{"formula": "Cu1 O5 Sc3", "sg": "C2/c", "xc": "ML-r2SCAN+U", "estimated band gap [eV]": 2.72}
{"formula": "Bi2 K3 Na1 O6", "sg": "C2/m", "xc": "ML-r²SCAN", "estimated band gap [eV]": 0.49}
{"formula": "Fe2 I3 Tl1", "sg": "P3m1", "xc": "ML-r2SCAN+rVV10", "estimated band gap [eV]": 0.68}
{"formula": "Hf1 Mo2 N1 Zr1", "sg": "P1", "xc": "ML-r²SCAN", "estimated band gap [eV]": 0.00}
{"formula": "Au2 Ca1 Na1 Sb2", "sg": "P-3m1", "xc": "ML-r²SCAN", "estimated band gap [eV]": 0.00}
{"formula": "Cu1 S4 Sn1 Zr1", "sg": "Imma", "xc": "ML-r2SCAN+rVV10", "estimated band gap [eV]": 0.00}
{"formula": "Co1 Pd11 Ti4", "sg": "Amm2", "xc": "ML-r²SCAN", "estimated band gap [eV]": 0.00}
{"formula": "Al20 Gd12 O47 S1", "sg": "P1", "xc": "ML-r²SCAN", "estimated band gap [eV]": 3.61}